# Properties predicted by machine learning for real and hypothetical materials (not simulated directly)

Compound, Symmetry, Theory, Bulk modulus [GPa]
WNb8, I4/mmm, ML-r2SCAN, 189
Pu4Hf3TiIn4, P3m1, ML-r2SCAN, 74
NdMgGe2, Immm, ML-r2SCAN, 71
Os2Pt, Cmcm, ML-r2SCAN, 353
Ca6Ge3As4N2, P4_2/mbc, ML-r2SCAN, 58
TiHfO4, P2/c, ML-r2SCAN, 207
CaLaPt4Si4, P4/mmm, ML-r2SCAN, 142
HfZnPdAl, F-43m, ML-r2SCAN, 146
YSbSe3, Fddd, ML-r²SCAN+rVV10, 36.2
CoPdPt, P-3m1, ML-r2SCAN, 209
GaAlP2S8, R-3m, ML-r2SCAN, 20.6
Cr2PdC, R3m, ML-r2SCAN, 167
PdLaMg6, P-43m, ML-r2SCAN, 46.4
LaMgRuRh, P4/nmm, ML-r2SCAN, 84
Ba2Hf6PoN8, I4mm, ML-r²SCAN+rVV10, 131
ScHf3N, Cmcm, ML-r2SCAN, 125
Pt2InNi4, R-3m, ML-r2SCAN, 192
BeB3N4, P-43m, ML-r2SCAN, 324
Ta4N, P4/nmm, ML-r2SCAN, 248
potassium hexachlorocadmate, Im-3m, ML-r²SCAN+rVV10, 22.3
CaFe4B, P6/mmm, ML-r2SCAN, 118
Zr2PdAl6, R3m, ML-r2SCAN, 120
CaAuSc2, Cmcm, ML-r2SCAN, 53
Ca2Cu3Al5, Ibam, ML-r2SCAN, 75